Hf2Si on CdSe(000-1) by ML-r2SCAN => interfacial energy σ 0.01 J m-2
Ti$_{3}$AlC$_{2}$ on a GaSb(110) substrate by ML-r2SCAN => interfacial energy σ -0.40 J m-2
HfC on an AlSb(110) substrate by ML-r2SCAN => interfacial energy σ 1.14 J m-2
Mo5Si3 on CdZnTe2(110) by ML-r2SCAN => interfacial energy σ 1.68 J m-2
CoSi on an AlGaSb$_{2}$(001) substrate by ML-r2SCAN => interfacial energy σ 1.51 J m-2
WNi4 on Si(001), with segregated B by ML-r2SCAN => interfacial energy σ -0.23 J m-2
MoPt2Si3 on AlN(0001) by ML-r2SCAN => interfacial energy σ 1.74 J m-2
V3Pd on InAlP2(110) by ML-r2SCAN => interfacial energy σ 0.34 J m-2
HfMo$_{2}$ on a ZnO(000-1) substrate by ML-r2SCAN => interfacial energy σ -3.87 J m-2
ErSb on Si(110), with segregated Sb by ML-r2SCAN => interfacial energy σ 1.02 J m-2
Zr$_{5}$Si$_{3}$ on an InGaP$_{2}$(110) substrate by ML-r2SCAN => interfacial energy σ -0.04 J m-2
Ni$_{2}$In on a BAs(001) substrate by ML-r2SCAN => interfacial energy σ 0.40 J m-2
La$_{3}$In on a 4H-SiC(000-1) substrate by ML-r2SCAN => interfacial energy σ 1.14 J m-2
ScRh on InGaAs2(110) by ML-r2SCAN => interfacial energy σ 0.35 J m-2
YSe on an InGaAs$_{2}$(001) substrate by ML-r2SCAN => interfacial energy σ -0.16 J m-2
NbGe$_{2}$ on a CdTe(001) substrate by ML-r2SCAN => interfacial energy σ 1.20 J m-2